ML-r2SCAN+rVV10 shifted to the HSE06 gap gives TaLiK2Se4 (Fddd, #70) an efficiency of an ideal solar cell 0.5 μm thick by direct absorption of 4 %.
ML-r2SCAN shifted to the HSE06 gap gives Ca3BaGe2 (Pmc21, #26) an efficiency of an ideal solar cell 0.5 μm thick by direct absorption of 21 %.
ML-r2SCAN+rVV10 shifted to the HSE06 gap gives Cs20BAs7Au4 (R-3m, #166) an efficiency of an ideal solar cell 0.5 μm thick by direct absorption of 20 %.
ML-r2SCAN+U shifted to the HSE06 gap gives Rh4Cu12Li7NaO32 (P-1, #2) an efficiency of an ideal solar cell 0.5 μm thick by direct absorption of 28 %.
ML-r2SCAN shifted to the HSE06 gap predicts that Al3Mn4Sr16H3N18 (P21/c, #14) has an efficiency of an ideal solar cell 0.5 μm thick by direct absorption of 23 %.
ML-r2SCAN+rVV10 shifted to the HSE06 gap predicts that C6H5Co2N5 (P21/c) has an efficiency of an ideal solar cell 0.5 μm thick by direct absorption of 2 %.
ML-r2SCAN+rVV10 shifted to the HSE06 gap gives CdBeGe4Te2O9 (Pca21, #29) an efficiency of an ideal solar cell 0.5 μm thick by direct absorption of 4 %.
ML-r2SCAN+rVV10 shifted to the HSE06 gap gives CdF2·2H2O (C2/m, #12) an efficiency of an ideal solar cell 0.5 μm thick by direct absorption of 0 %.
ML-r2SCAN shifted to the HSE06 gap gives LaB3O6 (Pca21) an efficiency of an ideal solar cell 0.5 μm thick by direct absorption of 0 %.
ML-r2SCAN+rVV10 shifted to the HSE06 gap predicts that C13H8Br2INTe (P-1, #2) has an efficiency of an ideal solar cell 0.5 μm thick by direct absorption of 13 %.
ML-r2SCAN shifted to the HSE06 gap gives potassium tetratitanate (K2Ti4O9) (C2/m, #12) an efficiency of an ideal solar cell 0.5 μm thick by direct absorption of 0 %.
ML-r2SCAN shifted to the HSE06 gap predicts that MgLi6F2Cl6 (Fm-3m, #225) has an efficiency of an ideal solar cell 0.5 μm thick by direct absorption of 0 %.
ML-r2SCAN shifted to the HSE06 gap predicts that Ca3Al2O5Cl2 (P212121) has an efficiency of an ideal solar cell 0.5 μm thick by direct absorption of 0 %.
ML-r2SCAN+rVV10 shifted to the HSE06 gap predicts that Bi4O4I3Cl (Amm2, #38) has an efficiency of an ideal solar cell 0.5 μm thick by direct absorption of 5 %.
ML-r2SCAN+rVV10 shifted to the HSE06 gap predicts that AcSF (P4/nmm, #129) has an efficiency of an ideal solar cell 0.5 μm thick by direct absorption of 2 %.
ML-r2SCAN+U shifted to the HSE06 gap predicts that VCrSO6 (I-4m2, #119) has an efficiency of an ideal solar cell 0.5 μm thick by direct absorption of 3 %.
ML-r2SCAN shifted to the HSE06 gap gives PrNdW2N6 (P21/m) an efficiency of an ideal solar cell 0.5 μm thick by direct absorption of 8 %.
ML-r2SCAN+U shifted to the HSE06 gap gives Co3Cr(PO4)4 (Pm) an efficiency of an ideal solar cell 0.5 μm thick by direct absorption of 13 %.
ML-r2SCAN+rVV10 shifted to the HSE06 gap predicts that Ag6Ga5AlAs2P6 (P-1, #2) has an efficiency of an ideal solar cell 0.5 μm thick by direct absorption of 23 %.
ML-r2SCAN shifted to the HSE06 gap predicts that GdNaSi4CO12 (P21212, #18) has an efficiency of an ideal solar cell 0.5 μm thick by direct absorption of 0 %.
ML-r2SCAN+rVV10 shifted to the HSE06 gap gives Ba2TeSe (R3m) an efficiency of an ideal solar cell 0.5 μm thick by direct absorption of 6 %.
ML-r2SCAN+rVV10 shifted to the HSE06 gap predicts that C24H28SrN8Zn4Sm (I-4) has an efficiency of an ideal solar cell 0.5 μm thick by direct absorption of 5 %.
ML-r2SCAN+U shifted to the HSE06 gap predicts that GaMnNaF6 (P321, #150) has an efficiency of an ideal solar cell 0.5 μm thick by direct absorption of 0 %.
ML-r2SCAN shifted to the HSE06 gap gives Li2Ca10BeNbSi4N15 (Cm) an efficiency of an ideal solar cell 0.5 μm thick by direct absorption of 1 %.